Machine-learning estimates, not calculations

S migration by the vacancy mechanism in SnO (P4/nmm) (tetragonal, on O's site, paired with a vacancy of O, charge +2) was studied in ML-estimated r2SCAN, where its migration barrier equals 1.84 eV. Within ML-predicted HSE06, the vacancy-Mn pair (V$_{\mathrm{O}}$–Mn$_{\mathrm{i}}$) in alpha-quartz GeO$_2$ (#152) (remark: shallow levels aren't counted) is found to have a trap level E$_t$ − E$_v$ (+/2+) of 2.85 eV. The Ba-Si pair (Ba$_{\mathrm{Ga}}$–Si$_{\mathrm{In}}$) in InGaZnO$_4$ (#10) (ordered alloy phase) was studied in ML-HSE06 (remark: shallow levels aren't counted), where its trap level E$_t$ − E$_v$ (+/2+) equals 0.59 eV. The vacancy-Ni pair (V$_{\mathrm{O}}$–Ni$_{\mathrm{i}}$) in rhombohedral LaAlO$_3$ (#167) was studied in surrogate HSE06 (remark: shallow levels aren't counted), where its trap level E$_t$ − E$_v$ (0/+) equals 4.02 eV.